Calculated results with some random noise added

compound & space group & system & theory & remark & result \\
\hline
cubic BN & - & complex of Si occupying one B site and S at a site normally held by N at nearest-neighbour separation & approximate HSE06 & - & charge-conserving binding energy for S_N(+1) + Si_B(0) → S_N–Si_B(+1) -0.94 eV \\
4H-SiC & P63mc & P at a C site paired with interstitial O & approximate HSE06 & - & stabilization energy of the pair in P_C(+1) + O_i(-2) → P_C–O_i(-1) 0.78 eV \\
monoclinic ZrO2 & P21/c & Cl on O's site next to La on Zr's site & approximate HSE06 & - & binding energy (positive if they attract) (Cl_O(+2) + La_Zr(0) → Cl_O–La_Zr(+2)) 0.69 eV \\
MgO & Fm-3m & single Al atom replacing Mg as a nearest neighbour of the Li_Mg substitutional defect & approximate HSE06 & - & binding energy for all-neutral constituents 6.62 eV \\
diamond (C) & - & Ge on C's site next to P on C's site & approximate HSE06 & - & binding energy (positive if they attract) (Ge_C(0) + P_C(0) → Ge_C–P_C(0)) -1.68 eV \\
wurtzite GaN & - & C-on-N substitution and Sc substituting for Ga on neighbouring sites & approximate HSE06 & - & binding energy (positive if they attract) (Fermi level at mid-gap) -0.35 eV \\
zinc-blende GaSb & - & extra H atom between lattice sites adjacent to an interstitial H atom & approximate HSE06 & the host may rearrange around H_i(-1) & reaction energy gain for H_i(-1) + H_i(+1) → H_i–H_i(0) 1.46 eV \\
monoclinic HfO2 & - & S_O-Ti_Hf pair & approximate HSE06 & - & complex binding energy for total charge -1 0.81 eV \\
zinc-blende GaP & F-43m & O on P's site next to Si on Ga's site & approximate HSE06 & - & binding energy with the Fermi level at mid-gap 0.57 eV \\
wurtzite AlN & - & nearest-neighbor pair of carbon in place of one nitrogen atom and a boron atom occupying an aluminum site & approximate HSE06 & - & binding energy of the -1 complex 0.64 eV \\
cubic InP & F-43m & phosphorus on the indium site next to substitutional selenium on the phosphorus sublattice & approximate HSE06 & - & pair binding energy for a Fermi level at the conduction band's bottom 0.75 eV \\
alpha-quartz GeO2 & - & Hf on Ge's site next to Hf on Ge's site & approximate HSE06 & - & binding energy of the pair in charge state 0 -0.5 eV \\